Surrogate-model predictions

At the ML-predicted r2SCAN level, vacancy-mediated Se_N (V_N partner), q = +2 in BN (zinc-blende) shows a long-range migration barrier of 6.32 eV.

According to ML-HSE06, the Hf vacancy and the In-on-Hf substitution side by side in hafnon, HfSiO4 has a neutral complex dissociation energy of 0.89 eV.

At the ML-HSE06 level, Mn at a site normally held by Al paired with the F-on-O substitution at nearest-neighbour distance in theta-Al2O3 shows a reaction energy gain for F_O(+1) + Mn_Al(+1) → F_O–Mn_Al(+2) of -0.51 eV.

According to surrogate HSE06, indium at a lanthanum site paired with a potassium atom at an interstitial site in hexagonal La2O3 has a binding energy (Fermi level at mid-gap) of 0.42 eV.

According to ML-HSE06, the 1NN complex of interstitial H with I on the Ge sublattice in germanium has a complex binding energy with E_F at the valence band's top of 0.7 eV.

At the estimated HSE06 level, Mn on La's site next to interstitial Cu in rhombohedral LaAlO3 shows a binding energy associated with Mn_La(-1) + Cu_i(+1) → Mn_La–Cu_i(0) of 1.23 eV.

At the ML-HSE06 level, Zn replacing an In atom paired with a V_In vacancy in bixbyite In2O3 shows a neutral-state association energy of 1.29 eV.

According to ML-predicted r2SCAN, S migration by the interstitial mechanism in ZnSe (F-43m) (zinc-blende, charge 0) has a hopping barrier for long-range diffusion of 0.66 eV.

At the ML-HSE06 level, substitutional calcium on the gallium sublattice next to cadmium replacing a gallium atom in beta-Ga2O3 (C2/m) (remark: shallow levels aren't counted) shows a thermodynamic charge transition level (-1/-2) from the valence band of 1.52 eV.

At the ML-estimated HSE06 level, a single Na atom replacing Hf adjacent to Y substituting for Hf in HfZrO4 (Pc) (an ordered alloy) shows a complex binding energy, Na_Hf(-1) + Y_Hf(-1) → Na_Hf–Y_Hf(-2) of 0.08 eV.

According to ML-HSE06, a single Au atom replacing Si with a single B atom replacing Si as its nearest neighbour in 4H-SiC (P63mc) (remark: shallow levels aren't counted) has a transition level above valence band (-1/-2) of 1.34 eV.

At the ML-predicted HSE06 level, the first-neighbour pair formed by the Be-on-Ga substitution and B at a site normally held by Ga in zinc-blende GaAs shows a binding energy of the -1 complex of -0.07 eV.